Calculated results with some random noise added

Q: What does approximate r2SCAN give for interstitial arsenic (As(i)) diffusion in Y2O3 (space group No. 206) (bixbyite, q = -1)?
A: The migration barrier for 3D percolation is 0.78 eV.